Neural-network predictions (not simulated directly)

ML-r²SCAN run on Sr3ScIr2O9 in C2/c, Sr and Sc on each other's sites, charge: 0 finished: energy required to interchange two atoms on nearby lattice sites = 3.19 eV